Surrogate-model predictions

Within ML-predicted r²SCAN+rVV10, P6<sub>3</sub>/mmc SrAgP(10-10) on top of Pm-3m BaZrO<sub>3</sub>(100) is found to have a work of separation W<sub>sep</sub> of 0.88 J/m².

Pnnm CuSe<sub>2</sub>(010) on top of Pm-3m ThRh<sub>3</sub>(100) was studied in ML-predicted r²SCAN+rVV10, where its work of separation W<sub>sep</sub> equals 3.32 J/m².

Within ML-predicted r²SCAN+rVV10, Pm-3m BaSnO<sub>3</sub>(110) on top of Fm-3m Rb<sub>2</sub>Te(110) is found to have a work of separation W<sub>sep</sub> of 0.89 J/m².

Fm-3m TiC(100) on I4/mcm CoSn2(101) was studied in ML-predicted r²SCAN+rVV10, where its work of separation W<sub>sep</sub> equals 1.64 J/m².

Within ML-predicted r²SCAN+rVV10, Pm-3m LaPb<sub>3</sub>(100) on top of I4/mcm Ni<sub>2</sub>B(101) is found to have a work of separation W<sub>sep</sub> of 2.64 J/m².

Within ML-predicted r²SCAN+rVV10, R-3m RbErO2(0001) on Fm-3m TbN(100) is found to have a work of separation W<sub>sep</sub> of 0.15 J/m².

Within ML-predicted r²SCAN+rVV10, P6/mmm CoSn(0001) on top of P6<sub>3</sub>/mmc Pt<sub>2</sub>B(10-10) is found to have a work of separation W<sub>sep</sub> of 3.92 J/m².

P6<sub>3</sub>/m Ti<sub>3</sub>Se<sub>4</sub>(10-10) on top of P4<sub>2</sub>/nmc HfO<sub>2</sub>(100) was studied in ML-predicted r²SCAN+rVV10 (remark: this method failed a lab check: work of separation), where its work of separation W<sub>sep</sub> equals 1.7 J/m².

Pm-3m Ti<sub>3</sub>AlC(111) on top of R-3 NiTiO<sub>3</sub>(0001) was studied in ML-predicted r²SCAN+rVV10 (remark: this method failed a lab check: work of separation), where its work of separation W<sub>sep</sub> equals 2.97 J/m².

P6/mmm FeSn(20-21) on top of P6<sub>3</sub>/mmc Os(10-11) was studied in ML-predicted r²SCAN+rVV10, where its work of separation W<sub>sep</sub> equals 4.21 J/m².

Within ML-predicted r²SCAN+rVV10, I4/mcm Zr2Si(101) on P63/mmc TiSe(10-10) is found to have a work of separation W<sub>sep</sub> of 1.76 J/m².

Within ML-predicted r²SCAN+rVV10, Pm-3m BaMoO<sub>3</sub>(100) on top of Cmmm BiTi<sub>8</sub>O<sub>7</sub>(010) is found to have a work of separation W<sub>sep</sub> of 1.43 J/m².

Cmcm ScGe<sub>2</sub>(021) on top of Im-3m W(110) was studied in ML-predicted r²SCAN+rVV10, where its work of separation W<sub>sep</sub> equals 3.53 J/m².

P-4m2 InGaSb<sub>2</sub>(100) [zincblende (110)] on top of F-43m SiC(100) was studied in ML-predicted r²SCAN+rVV10, where its work of separation W<sub>sep</sub> equals 2.87 J/m².

Within ML-predicted r²SCAN+rVV10, I4<sub>1</sub>md TaP(101) on top of Fm-3m YH<sub>2</sub>(111) is found to have a work of separation W<sub>sep</sub> of 2.55 J/m².

Within ML-predicted r²SCAN+rVV10, Pmmn Cu<sub>3</sub>Ge(001) on top of P-6m2 WN(10-10) is found to have a work of separation W<sub>sep</sub> of 1.27 J/m².

Fm-3m AcH<sub>2</sub>(110) on top of P6<sub>3</sub>/m Nb<sub>3</sub>S<sub>4</sub>(10-10) was studied in ML-predicted r²SCAN+rVV10, where its work of separation W<sub>sep</sub> equals 1.4 J/m².

Within ML-predicted r²SCAN+rVV10, Fd-3m HfW<sub>2</sub>(100) on top of Fd-3m YRh<sub>2</sub>(110) is found to have a work of separation W<sub>sep</sub> of 4.88 J/m².

Within ML-predicted r²SCAN+rVV10, Fm-3m ScS(100) on R-3c NdAlO3(01-12) (remark: this method failed a lab check: work of separation) is found to have a work of separation W<sub>sep</sub> of 1.36 J/m².

Within ML-predicted r²SCAN+rVV10, Pmmn Cu<sub>3</sub>Ge(100) on top of P4<sub>2</sub>/mnm ZnF<sub>2</sub>(100) (remark: this method failed a lab check: work of separation) is found to have a work of separation W<sub>sep</sub> of 0.56 J/m².

Within ML-predicted r²SCAN+rVV10, P3<sub>1</sub>21 IrGe<sub>4</sub>(10-10) on top of P6<sub>3</sub>/mmc TaS<sub>2</sub>(0001) is found to have a work of separation W<sub>sep</sub> of 1.06 J/m².

Within ML-predicted r²SCAN+rVV10, P-31m CaSb<sub>2</sub>O<sub>6</sub>(10-11) on top of Cmcm KCuO<sub>2</sub>(010) is found to have a work of separation W<sub>sep</sub> of 0.33 J/m².

Fm-3m Co(100) on top of I4/mcm Ta<sub>5</sub>Si<sub>3</sub>(211) was studied in ML-predicted r²SCAN+rVV10, where its work of separation W<sub>sep</sub> equals 4.67 J/m².

Within ML-predicted r²SCAN+rVV10, Pnma SrCaGe(001) on Pnma Sr2Sn(100) is found to have a work of separation W<sub>sep</sub> of 0.79 J/m².

Within ML-predicted r²SCAN+rVV10, I4<sub>1</sub>/amd Mo<sub>2</sub>N(001) on top of P4/mmm TiAlN<sub>2</sub>(001) [rock salt (100)] is found to have a work of separation W<sub>sep</sub> of 4.35 J/m².

Within ML-predicted r²SCAN+rVV10, Fm-3m Mg<sub>2</sub>Ge(110) on top of Pnma LaGaO<sub>3</sub>(100) is found to have a work of separation W<sub>sep</sub> of 1.58 J/m².

Fm-3m LaSb(100) on top of Fd-3m YRh<sub>2</sub>(111) was studied in ML-predicted r²SCAN+rVV10, where its work of separation W<sub>sep</sub> equals 2 J/m².

P4/nmm TaMoN(001) on Pnnm CuSe2(010) was studied in ML-predicted r²SCAN+rVV10, where its work of separation W<sub>sep</sub> equals 1.38 J/m².

Within ML-predicted r²SCAN+rVV10, I4<sub>1</sub>/amd Sn(100) on top of Fd-3m LiZn(110) is found to have a work of separation W<sub>sep</sub> of 1.44 J/m².

Fm-3m Mg<sub>2</sub>Sn(110) on top of P4<sub>3</sub>2<sub>1</sub>2 Y<sub>2</sub>Ge<sub>2</sub>O<sub>7</sub>(001) was studied in ML-predicted r²SCAN+rVV10, where its work of separation W<sub>sep</sub> equals 1.06 J/m².

Pm-3n W(110) on top of Pm-3m CuAu<sub>3</sub>(111) was studied in ML-predicted r²SCAN+rVV10, where its work of separation W<sub>sep</sub> equals 3.94 J/m².

Within ML-predicted r²SCAN+rVV10, Fm-3m TaN(100) on I4/mmm Pr2O2Te(101) (remark: this method failed a lab check: work of separation) is found to have a work of separation W<sub>sep</sub> of 1.02 J/m².